Task: estimate the ML-r²SCAN result for Ba3SiSn2O9 (Pnma).
Answer: electron band mass 0.40 m_0

Q: What does ML-r²SCAN give for P$_{7}$Sc (#96)?
A: The electron band mass is 1.00 m_0.

Q: What does ML-r²SCAN+U+rVV10 give for Li2HgZnCl6 (R3)?
A: The electron band mass is 0.55 m_0.

Task: estimate the ML-r²SCAN+rVV10 result for Ag$_{2}$BrErO$_{2}$ (#11).
Answer: electron band mass 0.46 m_0

Task: estimate the ML-r²SCAN result for F$_{5}$O$_{2}$Sc$_{3}$ (#62).
Answer: electron band mass 5.6 m_0

Task: estimate the ML-r²SCAN+rVV10 result for Rb$_{2}$Se$_{5}$ (#12).
Answer: electron band mass 0.42 m_0

Q: What does ML-r²SCAN+rVV10 give for S$_{2}$SeSr$_{9}$Te$_{6}$ (#71)?
A: The electron band mass is 0.40 m_0.

Task: estimate the ML-r²SCAN result for ErS$_{3}$SnY (#63).
Answer: electron band mass 0.52 m_0

Q: What does ML-r²SCAN+rVV10 give for PaS$_{4}$Y (#12)?
A: The electron band mass is 5.1 m_0.

Q: What does ML-r²SCAN give for GaN$_{3}$Sc$_{2}$ (#62)?
A: The electron band mass is 0.55 m_0.

Task: estimate the ML-r²SCAN+rVV10 result for GePbS$_{4}$Si (#2).
Answer: electron band mass 0.56 m_0

Task: estimate the ML-r²SCAN result for Bi$_{2}$BrDyO$_{4}$ (#123).
Answer: electron band mass 0.270 m_0